Formula, Space group, Functional, Refractive index at 589 nm (along c)
FeMg2Na2H8, Pbam, ML-r2SCAN shifted to the HSE06 gap, 1.9
MnAg3F7, P4/mbm, ML-r2SCAN+U shifted to the HSE06 gap, 2.0
V2BiRb3O8, P-3m1, ML-r2SCAN shifted to the HSE06 gap, 2.0
Sr10As6O24S, P-3, ML-r2SCAN shifted to the HSE06 gap, 1.8
Si4H7FO5, P212121, ML-r2SCAN+rVV10 shifted to the HSE06 gap, 1.5
BaYAgSe2S, Cmcm, ML-r2SCAN shifted to the HSE06 gap, 2.7
Ca2SiF6, P-3m1, ML-r2SCAN shifted to the HSE06 gap, 1.6
KNaB2Ru2O8, P-1, ML-r2SCAN shifted to the HSE06 gap, 2.5
Al4PbCaO8, Imm2, ML-r2SCAN shifted to the HSE06 gap + spin-orbit coupling, 1.8
Cs2ThF6, P-62m, ML-r2SCAN shifted to the HSE06 gap, 1.5
MgCu2SiS4, Pmn21, ML-r2SCAN shifted to the HSE06 gap, 2.5
HgBeSe2, P41212, ML-r2SCAN+rVV10 shifted to the HSE06 gap, 3.1
Bi6SnPuCs6S16, P-1, ML-r2SCAN+rVV10 shifted to the HSE06 gap, 2.7
GaAcTeO6, P-31c, ML-r2SCAN shifted to the HSE06 gap, 1.9
Ca11Li5P6H9, Immm, ML-r2SCAN+rVV10 shifted to the HSE06 gap, 2.8
SrRh2As4O14, I41/amd, ML-r2SCAN shifted to the HSE06 gap, 2.0
ZnCdMg2Se4, I-42m, ML-r2SCAN+rVV10 shifted to the HSE06 gap, 2.4
DyAlHgSb2Te4, P2/m, ML-r2SCAN+rVV10 shifted to the HSE06 gap, 4.6
HfTl4S5, C2/m, ML-r2SCAN shifted to the HSE06 gap, 3.6
BiCr(PO4)2, P-3m1, ML-r2SCAN+U shifted to the HSE06 gap, 1.9
NbCuLaSrO6, I-4, ML-r2SCAN shifted to the HSE06 gap, 2.1
NaTlTiBr6, P312, ML-r2SCAN shifted to the HSE06 gap, 2.4
Tl3AsSe3S, R3m, ML-r2SCAN+rVV10 shifted to the HSE06 gap, 3.6
NaBH4O4, Cm, ML-r2SCAN shifted to the HSE06 gap, 1.5